At the ML model of a dielectric-dependent hybrid with spin–orbit coupling level, the NaSbO3–PbZrO3 heterointerface on a (001) YLuO3 substrate (remark: this method failed a lab check) shows an electron barrier from the first layer into the second of 2.01 eV.